Estimates, from a fitted model

# ML-estimated Debye θ [K]; ML-estimated enthalpy of formation [eV/atom]; ML-estimated bulk modulus K [gigapascals]; ML-estimated atomic volume Ω [Å³/atom]; ML-estimated thermal conductivity [W/(cm K)]
Ta0.97Zr0.03 | 260 -0.03 197 18.2 0.435
Eu2Ta2Zn2PtO11 | 370 -2.7 166 12.2 0.0275
Ca2 Ho1 Ir1 O6 | 430 -2.7 155 12.6 0.0284
Mo0.6Pd0.4 | 370 -0.09 235 15.1 0.347
La2 Rh3 Si5 (space group Ibam) | 370 -1.0 141 17.4 0.066
Al2 Mg2 Y1 | 410 -0.32 56 22 0.388
Mn2.66Rh5Si0.02B1.98 | 350 -0.42 214 12.2 0.142
Ca1 Sn5 | 190 -0.32 45.7 27 0.223
Ca1 Co1 Se3 | 230 -0.9 51 21 0.0116
Co23 Lu6 | 300 -0.22 138 13.9 0.170
Ba1 Ge2 Ru2 | 260 -0.51 74 21 0.065
Ir2 P2 Sr1 | 270 -0.9 120 18.6 0.0433
Ag4 Co1 Lu1 | 220 -0.08 107 17.5 0.309
As1 O10 Sn1 Ta1 V2 | 380 -2.3 73 13.5 0.0187
Sb3Se3O2 | 190 -0.68 37.5 22 0.0112
Fe1 Sn1 Ti2 | 350 -0.35 127 16.2 0.084
Co1 Nb1 Sb1 | 340 -0.32 156 17.3 0.104
Ta0.5238Al0.16Fe0.3N0.0162 | 340 -0.26 226 14.9 0.063
HoSbCu | 290 -0.75 76 21 0.086
La0.8Zr0.2B6.09 | 760 -0.50 177 10.0 0.69
Fe4 Ge12 La1 | 380 -0.21 114 16.3 0.0388
As2 Ce1 Pt2 | 230 -1.0 119 18.9 0.092
Zr3Ge | 280 -0.62 112 21 0.095
Ge2 Hf6 O27 Pr6 Zn2 | 410 -3.4 156 13.2 0.0161